- HfLi₂ in Cmcm, no. 63, (021)-oriented surface: ML-RPBE RPBE adsorption energy of H -0.71 eV
- Li3VO4·6H2O in R3: ML-DFT-r2SCAN optical dielectric constant 2.43
- Pt3In in Pm-3m: ML-DFT-r2SCAN average linear thermal expansion coefficient at room temperature 11.1 ppm/K
- Cu₆NbVTe₈ in P4̄2m, no. 111, technetium replacing niobium: ML-r2SCAN+rVV10 with HSE06 band edges (remark: further charges may be stable) (+/0) donor level above the valence band 0.58 eV
- Zr₃SiO₈ in I4̄2m, no. 121, fluorine replacing oxygen: ML-r2SCAN with HSE06 band edges (remark: further charges may be stable) (+/0) donor level above the valence band 4.96 eV
- Mg₃AlBP₄ in P2₁, no. 4, (101̄)-oriented surface, from the bulk band edges: ML-DFT-r2SCAN ionization potential 5.00 eV
- melt-quenched amorphous germanium-tellurium-selenium (14 at.% Ge, 31 at.% Te and 55 at.% Se): ML-DFT-r2SCAN (remark: a learned potential made the glass) static relative permittivity 15.2
- Ca₆MgIn₅ in Cmmm, no. 65: ML-DFT-PBEsol predicted band gap 0.00 eV